crystal & symmetry & functional & integrated intensity of the strongest infrared absorption band [km/mol] \\
\hline
tetragonal Ag3WCl6 & P-4, #81 & ML-r2SCAN and HSE06 & 348 \\
hexagonal Nd(HTiO2)3 & P63, #173 & ML-r2SCAN meta-GGA & 5345 \\
tetragonal AgCa2GaS4 & I-42m, #121 & ML-r2SCAN meta-GGA & 871 \\
trigonal MnFeSeO6 & P312, #149 & ML-r2SCAN+U and HSE06 & 3211 \\
orthorhombic BaTa2Ge3Se2O10 & P21212, #18 & ML-r2SCAN meta-GGA & 2454 \\
trigonal Tl4V2O7 & P-3m1, #164 & ML-r2SCAN meta-GGA & 6868 \\
KBeAs & P-6m2 & ML-r2SCAN+rVV10 and r2SCAN & 901 \\
monoclinic Sc2MnFeO6 & P21/c, #14 & ML-r2SCAN+U and HSE06 & 1392 \\
orthorhombic SrZn2O3 & Immm, #71 & ML-r2SCAN meta-GGA & 931 \\
Ca5ZnN4 & Pmmn & ML-r2SCAN meta-GGA & 1887 \\
monoclinic Al4Ge3WO16 & C2/c, #15 & ML-r2SCAN+U and HSE06 & 3316 \\
Y(HCO2)3 & R3m & ML-r2SCAN meta-GGA & 3720 \\